# Output of a DFT surrogate for real and hypothetical materials

Sr2Mg3Ag (space group R-3m) was studied in ML-DFT-r2SCAN, where its plasma frequency ω_p equals 4.52 eV.

ScPd9Zn3 (space group C2/m) was studied in ML-DFT-r2SCAN, where its plasma frequency ω_p equals 3.98 eV.